# Neural-network predictions for known or invented materials

Crystal  Space group  Theory  Static dielectric constant κ
H2 In1 O4 Tl1  R-3m  ML-r²SCAN and r²SCAN+rVV10  10.7
C$_3$H$_4$N$_4$O$_2$  P2$_1$/c  ML-r2SCAN meta-GGA  4.06
Ag5 Au2 Ge1 Rh3 S12  C2/c  ML-r2SCAN meta-GGA  13.9
CdIr2Se4  Fd-3m  ML-r²SCAN and r²SCAN+rVV10  13.2
Cu1 O3 S1  R-3  ML-r²SCAN+U and HSE06  6.52
C3 Sc3 Y1  R3c  ML-HSEsol  54.9
Ge1 O4 Ta1  C2/c  ML-r²SCAN and HSE06  29.2
Ba2SrAs2  P-1  ML-r²SCAN and r²SCAN+rVV10  17.2